Hf₆TaTi₂Al₃Sn₆ in P4mm, No. 99 by ML-r2SCAN => daylight through a 10 nm film 22.0 %
Co₄PdPt₅ in P4/mmm, No. 123 by ML-r2SCAN => lowest plasma frequency 4.91 eV